Estimates for ideal, clean interfaces

Within estimated r2SCAN+rVV10, ZnCr₂O₄(100) grown on OsP₂(010) is found to have an interface separation energy of 1.98 J m-2.
TiO₂(112) [I4₁/amd] grown on Bi₂TeO₆(010) was studied in estimated r2SCAN+rVV10, where its interface separation energy equals 1.39 J m-2.
Cu₂SnTe₃(010) grown on Ti₂O(101̄0) was studied in estimated r2SCAN+rVV10, where its interface separation energy equals 2.61 J m-2.
Within estimated r2SCAN+rVV10, Pd₃Sn(111) grown on Se(101̄0) (remark: this method failed a lab check: work of separation) is found to have an interface separation energy of 1.16 J m-2.
Within estimated r2SCAN+rVV10, Pm-3m CsAu(110) on I41/amd HfSiO4(100) is found to have an interface separation energy of 0.71 J m-2.
Within estimated r2SCAN+rVV10, R-3m CaUO4(01-12) on C2221 Y3TaO7(110) is found to have an interface separation energy of 1.82 J m-2.
Nb₃Al₂C(110) grown on SrZrN₂(101̄4) was studied in estimated r2SCAN+rVV10 (remark: this method failed a lab check: work of separation), where its interface separation energy equals 1.79 J m-2.
Within estimated r2SCAN+rVV10, In(101) in contact with AlF₃(112̄0) (rhombohedral trifluoride structure) (remark: this method failed a lab check: a work of adhesion's change between two substrates) is found to have a work of interfacial separation per unit area of 0.24 J m-2.
B₁₃C₂(011̄2) grown on TiIr₃(100) was studied in estimated r2SCAN+rVV10, where its interface separation energy equals 5.72 J m-2.
Within estimated r2SCAN+rVV10, Fm-3m Co2FeAl(110) on I41/amd MoB(001) is found to have an interface separation energy of 5.07 J m-2.
P4/mmm FePt(001) on Cmcm HfSi2(021) was studied in estimated r2SCAN+rVV10, where its interface separation energy equals 4.3 J m-2.
Within estimated r2SCAN+rVV10, CaMgC₂O₆(101̄1) grown on orthorhombic BiVO₄(010) is found to have an interface separation energy of 0.63 J m-2.
Within estimated r2SCAN+rVV10, TaNi₃(001) grown on Ag₃AsS₄(010) (remark: this method failed a lab check: work of separation) is found to have an interface separation energy of 2.24 J m-2.
Within estimated r2SCAN+rVV10, ScSb(100) grown on Sr₄As₂O(001) (remark: this method failed a lab check: work of separation) is found to have an interface separation energy of 0.62 J m-2.
Within estimated r2SCAN+rVV10, ScPt(110) grown on ThN(110) is found to have an interface separation energy of 2.29 J m-2.
LaZn(110) grown on Bi(011̄2) was studied in estimated r2SCAN+rVV10, where its interface separation energy equals 1.6 J m-2.
P4/nmm PrOCl(001) on Fm-3m PbTe(100) was studied in estimated r2SCAN+rVV10, where its interface separation energy equals 0.23 J m-2.
Within estimated r2SCAN+rVV10, IrO₂(110) grown on ScSe(100) is found to have an interface separation energy of 3.56 J m-2.
Cu₂MgSiS₄(010) grown on Li₂CeP₂(0001) was studied in estimated r2SCAN+rVV10, where its interface separation energy equals 0.45 J m-2.
Within estimated r2SCAN+rVV10, CuRhO₂(011̄2) grown on ZnGeP₂(110) is found to have an interface separation energy of 1.43 J m-2.
Within estimated r2SCAN+rVV10, PtSn₂(111) grown on CoAsS(100) (remark: this method failed a lab check: work of separation) is found to have an interface separation energy of 1.1 J m-2.
Within estimated r2SCAN+rVV10, LaCu₂(0001) grown on Tl₂O(0001) (remark: this method failed a lab check: work of separation) is found to have an interface separation energy of 1.04 J m-2.
Within estimated r2SCAN+rVV10, Rh₂S₃(010) grown on InGaSb₂(100) [zincblende (110)] is found to have an interface separation energy of 1.38 J m-2.
Within estimated r2SCAN+rVV10, ZrC(100) grown on ZrSiO₄(110) (remark: this method failed a lab check: work of separation) is found to have an interface separation energy of 0.7 J m-2.
Fd-3m LaPt2(100) on Pm-3m VRh3(110) was studied in estimated r2SCAN+rVV10, where its interface separation energy equals 4.15 J m-2.
Cu(001) in contact with ZrSi(111) (FeB structure) was studied in estimated r2SCAN+rVV10 (remark: this method has passed no lab check, and failed one on pairs that react), where its work of interfacial separation per unit area equals 2.87 J m-2.
Within estimated r2SCAN+rVV10, Pd₂Si(101̄0) grown on NbSi₂(101̄0) is found to have an interface separation energy of 3.35 J m-2.
NdZn(100) grown on PrHg(100) was studied in estimated r2SCAN+rVV10, where its interface separation energy equals 2.87 J m-2.
Imma NiFe2O4(100) [spinel (110)] on Pnma SrSnO3(001) was studied in estimated r2SCAN+rVV10, where its interface separation energy equals 3.09 J m-2.
Within estimated r2SCAN+rVV10, ZnSiN₂(120) grown on In₂Si₂O₇(010) is found to have an interface separation energy of 1.68 J m-2.
Co₂Al₉(001) grown on VN(100) was studied in estimated r2SCAN+rVV10, where its interface separation energy equals 2.1 J m-2.
Pd₇Se₄(110) grown on Ta₄AlC₃(0001) was studied in estimated r2SCAN+rVV10, where its interface separation energy equals 3.84 J m-2.